Surrogate-model predictions (not simulated directly):

| crystal | method | remark | result |
|---|---|---|---|
| In0.5625Al0.0625Ga0.375As/AlP on GaP(001) | ML-HSE06 with spin–orbit coupling | this method failed a lab check | valence band step from AlP to In₀.₅₆₂₅Al₀.₀₆₂₅Ga₀.₃₇₅As 1.46 eV |
| GaAs₁₋ₓPₓ (x = 0.375)–ZnₓMg₁₋ₓS (x = 0.3125) heterointerface on a (001) GaP₀.₆₈₇₅Sb₀.₃₁₂₅ substrate | ML-HSE06 with spin–orbit coupling | this method failed a lab check | valence band step from Zn₀.₃₁₂₅Mg₀.₆₈₇₅S to GaAs₀.₆₂₅P₀.₃₇₅ 2.07 eV |
| In₀.₁₂₅Ga₀.₈₇₅As₀.₀₆₂₅Sb₀.₉₃₇₅–InₓAl₁₋ₓSb (x = 0.25) heterointerface on a (110) InAs substrate | ML-HSE06 with spin–orbit coupling | this method failed a lab check | valence band step from In₀.₂₅Al₀.₇₅Sb to In₀.₁₂₅Ga₀.₈₇₅As₀.₀₆₂₅Sb₀.₉₃₇₅ 0.22 eV |
| In₀.₁₈₇₅Ga₀.₈₁₂₅As₀.₁₈₇₅P₀.₈₁₂₅–AlAs₁₋ₓSbₓ (x = 0.0625) heterointerface on a (001) InP substrate | ML-HSE06 with spin–orbit coupling | this method failed a lab check | valence band step from AlAs₀.₉₃₇₅Sb₀.₀₆₂₅ to In₀.₁₈₇₅Ga₀.₈₁₂₅As₀.₁₈₇₅P₀.₈₁₂₅ 0.24 eV |
| In0.0625Al0.9375N/In0.125Al0.875N on Al0.5625Ga0.4375N(0001) | ML-HSE06 with spin–orbit coupling | this method failed a lab check | valence band step from In₀.₁₂₅Al₀.₈₇₅N to In₀.₀₆₂₅Al₀.₉₃₇₅N -0.17 eV |
| ZnS₀.₅₆₂₅Se₀.₁₂₅Te₀.₃₁₂₅–Al₀.₉₃₇₅Ga₀.₀₆₂₅As₀.₇₅P₀.₂₅ heterointerface on a (110) GaAs substrate | ML-HSE06 with spin–orbit coupling | this method failed a lab check | valence band step from Al₀.₉₃₇₅Ga₀.₀₆₂₅As₀.₇₅P₀.₂₅ to ZnS₀.₅₆₂₅Se₀.₁₂₅Te₀.₃₁₂₅ -0.12 eV |
| Ge/Si0.84375Ge0.15625 on In0.125Al0.875As(001) | ML-HSE06 with spin–orbit coupling | this method failed a lab check | valence band step from Si₀.₈₄₃₇₅Ge₀.₁₅₆₂₅ to Ge 0.46 eV |
| CdS₀.₃₇₅Se₀.₅₆₂₅Te₀.₀₆₂₅–CdS₁₋ₓTeₓ (x = 0.4375) heterointerface on a (001) ZnTe substrate | ML-HSE06 with spin–orbit coupling | this method failed a lab check | valence band step from CdS₀.₅₆₂₅Te₀.₄₃₇₅ to CdS₀.₃₇₅Se₀.₅₆₂₅Te₀.₀₆₂₅ -0.37 eV |
| InₓAl₁₋ₓP (x = 0.5625)–Al₀.₅Ga₀.₅As₀.₇₅P₀.₂₅ heterointerface on a (001) GaAs substrate | ML-HSE06 with spin–orbit coupling | this method failed a lab check | valence band step from Al₀.₅Ga₀.₅As₀.₇₅P₀.₂₅ to In₀.₅₆₂₅Al₀.₄₃₇₅P -0.35 eV |
| In0.4375Ga0.5625As0.9375Sb0.0625/Al0.3125Ga0.6875As on InP(001) | ML-HSE06 with spin–orbit coupling | this method failed a lab check | valence band step from Al₀.₃₁₂₅Ga₀.₆₈₇₅As to In₀.₄₃₇₅Ga₀.₅₆₂₅As₀.₉₃₇₅Sb₀.₀₆₂₅ 0.09 eV |
| aluminum antimonide–AlₓGa₁₋ₓSb (x = 0.6875) heterointerface on a (001) In₀.₂₅Al₀.₇₅Sb substrate | ML-HSE06 with spin–orbit coupling | this method failed a lab check | valence band step from Al₀.₆₈₇₅Ga₀.₃₁₂₅Sb to AlSb -0.16 eV |
| HgₓMg₁₋ₓSe (x = 0.375)–In₀.₃₁₂₅Al₀.₆₈₇₅As₀.₂₅Sb₀.₇₅ heterointerface on a (001) In₀.₈₁₂₅Al₀.₁₈₇₅As substrate | ML-HSE06 with spin–orbit coupling | this method failed a lab check | valence band step from In₀.₃₁₂₅Al₀.₆₈₇₅As₀.₂₅Sb₀.₇₅ to Hg₀.₃₇₅Mg₀.₆₂₅Se -1.38 eV |
| mercury sulfide–Hg₀.₀₆₂₅Cd₀.₃₁₂₅Mg₀.₆₂₅S heterointerface on a (001) In₀.₈₇₅Al₀.₁₂₅P substrate | ML-HSE06 with spin–orbit coupling | this method failed a lab check | valence band step from Hg₀.₀₆₂₅Cd₀.₃₁₂₅Mg₀.₆₂₅S to HgS 0.96 eV |
| InₓGa₁₋ₓP (x = 0.5)–Al₀.₃₇₅Ga₀.₆₂₅As₀.₈₇₅P₀.₁₂₅ heterointerface on a (110) GaAs substrate | ML-HSE06 with spin–orbit coupling | this method failed a lab check | valence band step from Al₀.₃₇₅Ga₀.₆₂₅As₀.₈₇₅P₀.₁₂₅ to In₀.₅Ga₀.₅P -0.21 eV |
| In0.125Al0.5625Ga0.3125N/Al0.875Ga0.125N on Al0.625Ga0.375N(0001) | ML-HSE06 with spin–orbit coupling | this method failed a lab check | valence band step from Al₀.₈₇₅Ga₀.₁₂₅N to In₀.₁₂₅Al₀.₅₆₂₅Ga₀.₃₁₂₅N 0.46 eV |
| Al0.3125Ga0.6875As0.5P0.5/AlAs0.1875P0.8125 on InP(110) | ML-HSE06 with spin–orbit coupling | this method failed a lab check | valence band step from AlAs₀.₁₈₇₅P₀.₈₁₂₅ to Al₀.₃₁₂₅Ga₀.₆₈₇₅As₀.₅P₀.₅ 0.46 eV |
| MgSe/In0.6875Al0.3125P on GaSb(001) | ML-HSE06 with spin–orbit coupling | this method failed a lab check | valence band step from In₀.₆₈₇₅Al₀.₃₁₂₅P to MgSe -1.33 eV |
| InₓAl₁₋ₓAs (x = 0.5)–InₓGa₁₋ₓAs (x = 0.5) heterointerface on a (110) InSb substrate | ML-HSE06 with spin–orbit coupling | this method failed a lab check | valence band step from In₀.₅Ga₀.₅As to In₀.₅Al₀.₅As -0.24 eV |
| In0.3125Ga0.6875As/Si0.125Ge0.875 on GaAs(001) | ML-HSE06 with spin–orbit coupling | this method failed a lab check | valence band step from Si₀.₁₂₅Ge₀.₈₇₅ to In₀.₃₁₂₅Ga₀.₆₈₇₅As -0.32 eV |
| Zn₀.₂₅Cd₀.₇₅S₀.₅Te₀.₅–indium arsenide heterointerface on a (001) InAs₀.₅P₀.₅ substrate | ML-HSE06 with spin–orbit coupling | this method failed a lab check | valence band step from InAs to Zn₀.₂₅Cd₀.₇₅S₀.₅Te₀.₅ -0.43 eV |
| AlₓGa₁₋ₓSb (x = 0.125)–InₓGa₁₋ₓSb (x = 0.5625) heterointerface on a (001) InAs substrate | ML-HSE06 with spin–orbit coupling | this method failed a lab check | valence band step from In₀.₅₆₂₅Ga₀.₄₃₇₅Sb to Al₀.₁₂₅Ga₀.₈₇₅Sb -0.24 eV |
| In0.625Ga0.375As/In0.75Ga0.25P on In0.375Al0.625As(001) | ML-HSE06 with spin–orbit coupling | this method failed a lab check | valence band step from In₀.₇₅Ga₀.₂₅P to In₀.₆₂₅Ga₀.₃₇₅As 0.49 eV |
| In₀.₅₆₂₅Al₀.₂₅Ga₀.₁₈₇₅As–In₀.₂₅Al₀.₅₆₂₅Ga₀.₁₈₇₅As₀.₃₇₅Sb₀.₆₂₅ heterointerface on a (001) InP substrate | ML-HSE06 with spin–orbit coupling | this method failed a lab check | valence band step from In₀.₂₅Al₀.₅₆₂₅Ga₀.₁₈₇₅As₀.₃₇₅Sb₀.₆₂₅ to In₀.₅₆₂₅Al₀.₂₅Ga₀.₁₈₇₅As -0.53 eV |
| In0.3125Ga0.6875As/In0.625Al0.125Ga0.25P on GaAs(001) | ML-HSE06 with spin–orbit coupling | this method failed a lab check | valence band step from In₀.₆₂₅Al₀.₁₂₅Ga₀.₂₅P to In₀.₃₁₂₅Ga₀.₆₈₇₅As 0.63 eV |